Surrogate-model predictions

{"compound": "cubic Ca (110)/rhombohedral CaSnO3 (10-14) stack", "method": "ML-predicted r2SCAN+rVV10", "remark": "this method failed a lab check: work of separation", "separation work [J/m^2]": 2.3}
{"compound": "P4/mbm Mo3B2(100) on I4/mmm Sr4P2O(001)", "method": "ML-predicted r2SCAN+rVV10", "remark": "this method failed a lab check: work of separation", "separation work [J/m^2]": 2.25}
{"compound": "rhombohedral Bi2Te3 (0001)/trigonal BaMg2P2 (0001) stack", "method": "ML-predicted r2SCAN+rVV10", "separation work [J/m^2]": 0.54}
{"compound": "cubic MgPd (100)/hexagonal CdS (11-20) stack", "method": "ML-predicted r2SCAN+rVV10", "remark": "this method failed a lab check: work of separation", "separation work [J/m^2]": 1.36}
{"compound": "cubic Cu2O (111)/orthorhombic BaCO3 (100) stack", "method": "ML-predicted r2SCAN+rVV10", "separation work [J/m^2]": 0.88}
{"compound": "TaN (11-20) (P-62m)/cubic ScAuSn (100) stack", "method": "ML-predicted r2SCAN+rVV10", "remark": "this method failed a lab check: work of separation", "separation work [J/m^2]": 1.96}
{"compound": "cubic MnS (100)/rhombohedral NaRhO2 (0001) stack", "method": "ML-predicted r2SCAN+rVV10", "separation work [J/m^2]": 0.72}
{"compound": "tetragonal Zr5Te4 (110)/tetragonal LaCuOS (001) stack", "method": "ML-predicted r2SCAN+rVV10", "remark": "this method failed a lab check: work of separation", "separation work [J/m^2]": 1.26}
{"compound": "tetragonal Ba2ZnN2 (110)/hexagonal SrIn2P2 (0001) stack", "method": "ML-predicted r2SCAN+rVV10", "separation work [J/m^2]": 1.4}
{"compound": "Fm-3m NiSi2(110) on R-3m Sb2Te3(0001)", "method": "ML-predicted r2SCAN+rVV10", "remark": "this method failed a lab check: work of separation", "separation work [J/m^2]": 0.45}
{"compound": "Be (0001)/Ta2Si (112) (CuAl2 structure) interface", "method": "ML-predicted r2SCAN+rVV10", "remark": "this method has passed no lab check, and failed one on pairs that react", "ideal work of separation (W_sep) [J/m^2]": 3.35}
{"compound": "C2/m CoGe(001) on R-3m Bi2Te3(0001)", "method": "ML-predicted r2SCAN+rVV10", "remark": "this method failed a lab check: work of separation", "separation work [J/m^2]": 1.25}